Approximate values from a learned model for real and hypothetical materials

crystal, symmetry, case, method, remark, result
ZnMn₃O₆, #65, "neutral missing O atom, in the oxygen-rich limit", ML-r2SCAN, -, formation enthalpy 3.10 eV
KPbAlF₆, #74, -, ML-r2SCAN, -, average electron effective mass 1.31 mₑ
amorphous Ge₁₆.₁Sc₁₃Y₁₀.₂O₄₇.₉N₁₂.₇, -, -, an ML model of a learned potential, -, density 4.37 g/cc
L12 NbIr₃(110)/cubic GaAs(110), -, -, ML-r2SCAN+rVV10, this method failed a lab check, interface separation energy 3.45 J/m2